{"formula": "Tl (0001) contact to WSSe monolayer (Se side down)", "xc": "ML-r2SCAN+rVV10", "unrelaxed interfacial cleavage energy [J/m2]": 0.41}